- LuN(100) [Fm3̄m] with a MoC(101̄1) [P6̄m2] overlayer, coincidence cell 2: ML-r2SCAN+rVV10 with HSE06 band edges (remark: this method failed a lab check) barrier height Φ_Bn -0.07 eV
- SnF₄(001) [I4/mmm] with a Mo(100) [Im3̄m] overlayer: ML-r2SCAN+rVV10 with HSE06 band edges (remark: this method failed a lab check) barrier height Φ_Bn 0.08 eV
- SrMg₂As₂(0001) [P3̄m1] with a PtSi(100) [Pnma] overlayer: ML-r2SCAN+rVV10 with HSE06 band edges (remark: this method failed a lab check) barrier height Φ_Bn 0.92 eV
- Fm-3m CoSi2(110) on Ibam Ba2HgAs2(010): ML-r2SCAN+rVV10 with HSE06 band edges (remark: this method failed a lab check) barrier height Φ_Bn 0.26 eV
- P63/mmc C(0001) on P63/mmc InSe(0001): ML-r2SCAN+rVV10 with HSE06 band edges (remark: this method failed a lab check) barrier height Φ_Bn -0.01 eV
- Ge(100) [Fd3̄m] with a Ta₂B(101) [I4/mcm] overlayer: ML-r2SCAN+rVV10 with HSE06 band edges (remark: this method failed a lab check) barrier height Φ_Bn 0.56 eV
- In₂Si₂O₇(010) [C2/m] with a ThNi₂(101̄0) [P6/mmm] overlayer: ML-r2SCAN+rVV10 with HSE06 band edges (remark: this method failed a lab check) barrier height Φ_Bn 0.67 eV
- Fm-3m Ca(111) on C2/c ZrMo2O8(20-1): ML-r2SCAN+rVV10 with HSE06 band edges (remark: this method failed a lab check) barrier height Φ_Bn 0.34 eV
- Pnnm Pd2B(110) on Pnma GeS(001): ML-r2SCAN+rVV10 with HSE06 band edges (remark: this method failed a lab check) barrier height Φ_Bn 1.12 eV
- Pnma MoGe2(101) on F-43m CuBr(110): ML-r2SCAN+rVV10 with HSE06 band edges (remark: this method failed a lab check) barrier height Φ_Bn 1.19 eV
- BaO₂(001) [I4/mmm] with a TaN(100) [Fm3̄m] overlayer: ML-r2SCAN+rVV10 with HSE06 band edges (remark: this method failed a lab check) barrier height Φ_Bn 2.33 eV
- I4/mmm NbGa3(101) on I41/amd CaCrO4(100): ML-r2SCAN+rVV10 with HSE06 band edges (remark: this method failed a lab check) barrier height Φ_Bn 0.24 eV
- P63/mmc Mg(0001) on P-4m2 CdZnTe2(100) [zincblende (110)]: ML-r2SCAN+rVV10 with HSE06 band edges (remark: this method failed a lab check) barrier height Φ_Bn 0.52 eV
- BaGeO₃(101̄) [C2/c] with an Os(0001) [P6₃/mmc] overlayer: ML-r2SCAN+rVV10 with HSE06 band edges (remark: this method failed a lab check) barrier height Φ_Bn 1.50 eV
- InAs(110) [F4̄3m] with a ZrSiS(001) [P4/nmm] overlayer: ML-r2SCAN+rVV10 with HSE06 band edges (remark: this method failed a lab check) barrier height Φ_Bn -0.21 eV
- Fm-3m LaTe(100) on C2/m As2Te3(100): ML-r2SCAN+rVV10 with HSE06 band edges (remark: this method failed a lab check) barrier height Φ_Bn 0.06 eV